Estimates, from a fitted model

For each compound: ML-estimated ionisation energy [electron volts]; ML-estimated band gap [eV]
BaH4N2 is 4.2, 3.70
Dy0.04Tb0.96O1.96 is 6.8, 3.63
Mg0.81Sn1.19I2 is 5.4, 1.96
SrCaGaGeN (P21/m) is 3.1, 0.76
Ba0.96Cr0.04LiBi is 3.4, 0.48
ZrS1.26Se0.74 is 6.6, 1.51
SnS0.52Te1.48 is 5.5, 0.59
SrBe2P2 is 4.2, 1.65